| Crystal | Symmetry | Functional | Remark | Estimated least direct gap with spin-orbit coupling [eV] |
|---|---|---|---|---|
| Ho3Sb3O6(PO4)2 | P21/c | ML-DFT (r2SCAN) | 4f levels left out | 3.69 |
| Sr2Tl6Ge6O17 | C2/m, monoclinic | ML-r2SCAN+rVV10 | - | 2.74 |
| TaTe2I2 | Fmmm, orthorhombic | ML-hybrid DFT (HSE06) | - | 1.15 |
| KNpInPbBr8 | Cc, monoclinic | ML-r2SCAN+rVV10 | - | 1.00 |
| Sr2Mg2O2SeS | P3m1 | ML-hybrid DFT (HSE06) | - | 3.67 |
| Rb4Li2Mg2SO4F8 | P-43m | ML-hybrid DFT (HSE06) | - | 7.05 |
| K2YbMgSb2 | P-4m2, tetragonal | ML-r2SCAN+rVV10 | - | 0.10 |
| Zr5P2SeN2O15 | P21/c, monoclinic | ML-DFT (r2SCAN) | - | 2.86 |